Estimates, from a fitted model

Table. ML-estimated bandgap [electron volts].
Ba2Zn2Cu4As2Se11 is 1.56
BaCuOF is 3.11
GeO1.5Se0.5 is 3.58
Cs2TeBr4Cl2 [Fm-3m] is 2.31
Bi2TeS2 is 0.33
AlCd2AgO4 is 2.17
Gd2CaMnO6 is 2.34
Sr1.07Ca0.001ClI0.929 [Pnma] is 5.72
Cu2HgGeSe2O2 is 1.15
Na2Cd3Te4 is 1.97
Nd4InAsS9 is 2.17
Mg2Ge0.09Si0.91 [Fm-3m] is 0.80
RbSc2InS7 is 2.10
Na2B2O5 is 4.83
LiCl0.3F0.7 is 10.19
SiO1.6S0.4 is 6.67
Hg3AsTe4F is 1.42
La2RbTaO6 is 4.61
La0.9Y0.1H3 is 2.02
Ba2Eu0.85Dy0.15O3 is 1.90
Ba3Tl6FeSn3Se13 is 1.38
RbLu0.25Tm0.75S2 is 3.87
Cd2Co3Se6N6O8 is 2.80
SrAg2Te2 is 1.57